Rough figures, taken from calculations and perturbed at random

Calculations on N on O's site next to Si on Al's site in alpha-Al2O3 [R-3c] with approximate HSE06 hybrid DFT yield a pairing energy for neutral defects (energy cost of separating the pair) of 5.69 eV.
With approximate HSE06 hybrid DFT, we obtain for the Hf-Ga pair (Hf$_\text{In}$–Ga$_\text{In}$) in bixbyite indium oxide a pairing energy for Ga$_\text{In}$ (q = 0) + Hf$_\text{In}$ (q = +1) ⇌ (Ga$_\text{In}$–Hf$_\text{In}$) (q = +1) (energy cost of separating the pair) of -0.12 eV.
With approximate HSE06 hybrid DFT, we obtain for Al on Si's site next to interstitial F in diamond cubic Si [Fd-3m] a pairing energy for neutral defects (energy cost of separating the pair) of 2.55 eV.
With approximate HSE06 hybrid DFT, we obtain for the W-Si pair (W$_\text{Hf}$–Si$_\text{Hf}$) in monoclinic hafnium oxide [P2$_{1}$/c, no. 14] a pairing energy for Si$_\text{Hf}$ (q = 0) + W$_\text{Hf}$ (q = +1) ⇌ (Si$_\text{Hf}$–W$_\text{Hf}$) (q = +1) (energy cost of separating the pair) of 0.47 eV.
Calculations on the vacancy-Sb pair (V$_\text{Si}$–Sb$_\text{Si}$) in zinc blende Si$_{0.5}$Ge$_{0.5}$ [F$\bar{4}$3m, no. 216] (an ordered alloy) with approximate HSE06 hybrid DFT (remark: Sb_Si–v_Si(0) can rearrange into a lower defect; Sb_Si–v_Si can rearrange into a lower defect) yield a pairing energy for neutral defects (energy cost of separating the pair) of 0.93 eV.
With approximate HSE06 hybrid DFT, we obtain for the Si-F pair (Si$_\text{Sc}$–F$_\text{O}$) in cubic scandium oxide a pairing energy for F$_\text{O}$ (q = -1) + Si$_\text{Sc}$ (q = -1) ⇌ (F$_\text{O}$–Si$_\text{Sc}$) (q = -2) (energy cost of separating the pair) of 1.09 eV.
Calculations on the H-vacancy pair (H$_\text{i}$–V$_\text{Zr}$) in zircon (ZrSiO$_{4}$) with approximate HSE06 hybrid DFT (remark: the host may rearrange around v_Zr–H_i(+2); a lower state of v_Zr–H_i(+2) may be missing; the host may rearrange around v_Zr(+1); a lower state of v_Zr(+1) may be missing) yield a pairing energy for V$_\text{Zr}$ (q = +1) + H$_\text{i}$ (q = +1) ⇌ (V$_\text{Zr}$–H$_\text{i}$) (q = +2) (energy cost of separating the pair) of 1.24 eV.
With approximate HSE06 hybrid DFT, we obtain for O on P's site next to a vacancy of P in zinc-blende GaP [F-43m] (remark: the host may rearrange around O_P–v_P(0); O_P–v_P can rearrange into a lower defect; v_P can rearrange into a lower defect) a pairing energy for O$_\text{P}$ (q = +1) + V$_\text{P}$ (q = -1) ⇌ (O$_\text{P}$–V$_\text{P}$) (q = 0) (energy cost of separating the pair) of 1.13 eV.
With approximate HSE06 hybrid DFT, we obtain for the H-C pair (H$_\text{i}$–C$_\text{S}$) in 2H-molybdenum disulfide a pairing energy for C$_\text{S}$ (q = -1) + H$_\text{i}$ (q = 0) ⇌ (C$_\text{S}$–H$_\text{i}$) (q = -1) (energy cost of separating the pair) of 3.81 eV.
Calculations on the Sn-Si pair (Sn$_\text{Ga}$–Si$_\text{Ga}$) in wurtzite gallium nitride with approximate HSE06 hybrid DFT yield a pairing energy for Si$_\text{Ga}$ (q = +1) + Sn$_\text{Ga}$ (q = +1) ⇌ (Si$_\text{Ga}$–Sn$_\text{Ga}$) (q = +2) (energy cost of separating the pair) of -0.32 eV.
Calculations on Hf on La's site next to Y on La's site in hexagonal La2O3 [P-3m1] with approximate HSE06 hybrid DFT (remark: a level of Hf_La(0) may be missing) yield a pairing energy for Hf$_\text{La}$ (q = 0) + Y$_\text{La}$ (q = 0) ⇌ (Hf$_\text{La}$–Y$_\text{La}$) (q = 0) (energy cost of separating the pair) of 0.31 eV.
With approximate HSE06 hybrid DFT, we obtain for the vacancy-O pair (V$_\text{W}$–O$_\text{S}$) in 2H-tungsten disulfide [P6$_{3}$/mmc, no. 194] a pairing energy for neutral defects (energy cost of separating the pair) of 0.89 eV.
With approximate HSE06 hybrid DFT, we obtain for C on O's site next to Zn on Ga's site in beta-Ga2O3 [C2/m] a pairing energy for neutral defects (energy cost of separating the pair) of 1.47 eV.
Calculations on the C-B pair (C$_\text{Si}$–B$_\text{Si}$) in β-silicon nitride with approximate HSE06 hybrid DFT yield a pairing energy for B$_\text{Si}$ (q = -1) + C$_\text{Si}$ (q = -2) ⇌ (B$_\text{Si}$–C$_\text{Si}$) (q = -3) (energy cost of separating the pair) of -0.67 eV.
Calculations on the Mg-C pair (Mg$_\text{Zr}$–C$_\text{O}$) in monoclinic zirconia with approximate HSE06 hybrid DFT yield a pairing energy for C$_\text{O}$ (q = 0) + Mg$_\text{Zr}$ (q = -2) ⇌ (C$_\text{O}$–Mg$_\text{Zr}$) (q = -2) (energy cost of separating the pair) of -0.08 eV.
Calculations on the Mg-Cu pair (Mg$_\text{Ga}$–Cu$_\text{Ga}$) in zinc blende gallium arsenide with approximate HSE06 hybrid DFT yield a pairing energy for Cu$_\text{Ga}$ (q = 0) + Mg$_\text{Ga}$ (q = -1) ⇌ (Cu$_\text{Ga}$–Mg$_\text{Ga}$) (q = -1) (energy cost of separating the pair) of 0.24 eV.
With approximate HSE06 hybrid DFT, we obtain for Mg on Hf's site next to Y on Hf's site in HfZrO4 [Pc] (an ordered alloy) (remark: Mg_Hf–Y_Hf can rearrange into a lower defect; the host may rearrange around Mg_Hf(0)) a pairing energy for Mg$_\text{Hf}$ (q = 0) + Y$_\text{Hf}$ (q = -1) ⇌ (Mg$_\text{Hf}$–Y$_\text{Hf}$) (q = -1) (energy cost of separating the pair) of 1.06 eV.
Calculations on the Ga-Be pair (Ga$_\text{Si}$–Be$_\text{Si}$) in 4H-silicon carbide with approximate HSE06 hybrid DFT yield a pairing energy for neutral defects (energy cost of separating the pair) of 0.39 eV.
With approximate HSE06 hybrid DFT, we obtain for the vacancy-Te pair (V$_\text{Ga}$–Te$_\text{Sb}$) in zinc blende gallium antimonide a pairing energy for neutral defects (energy cost of separating the pair) of 1.7 eV.
Calculations on the Na-Mg pair (Na$_\text{Cu}$–Mg$_\text{Cu}$) in cuprite cuprous oxide with approximate HSE06 hybrid DFT (remark: the host may rearrange around Mg_Cu–Na_Cu(0)) yield a pairing energy for neutral defects (energy cost of separating the pair) of 0.55 eV.
Calculations on the Sn-Li pair (Sn$_\text{In}$–Li$_\text{Zn}$) in InGaZnO$_{4}$ (IGZO) [P2/m, no. 10] (an ordered alloy) with approximate HSE06 hybrid DFT yield a pairing energy for Li$_\text{Zn}$ (q = -1) + Sn$_\text{In}$ (q = +1) ⇌ (Li$_\text{Zn}$–Sn$_\text{In}$) (q = 0) (energy cost of separating the pair) of 0.02 eV.
With approximate HSE06 hybrid DFT, we obtain for B on Mg's site next to Sc on Mg's site in MgO [Fm-3m] a pairing energy for B$_\text{Mg}$ (q = +1) + Sc$_\text{Mg}$ (q = +1) ⇌ (B$_\text{Mg}$–Sc$_\text{Mg}$) (q = +2) (energy cost of separating the pair) of -0.23 eV.
With approximate HSE06 hybrid DFT, we obtain for the N-Mg pair (N$_\text{O}$–Mg$_\text{Zn}$) in wurtzite zinc oxide a pairing energy for E$_{F}$ at midgap (energy cost of separating the pair) of -0.54 eV.
Calculations on an oxygen divacancy (V$_\text{O}$–V$_\text{O}$) in rutile germanium dioxide [P4$_{2}$/mnm, no. 136] with approximate HSE06 hybrid DFT yield a pairing energy for V$_\text{O}$ (q = 0) + V$_\text{O}$ (q = 0) ⇌ (V$_\text{O}$–V$_\text{O}$) (q = 0) (energy cost of separating the pair) of 1.09 eV.
With approximate HSE06 hybrid DFT, we obtain for Mg on Al's site next to Si on Al's site in rhombohedral LaAlO3 [R-3c] a pairing energy for E$_{F}$ at the CBM (energy cost of separating the pair) of 0.06 eV.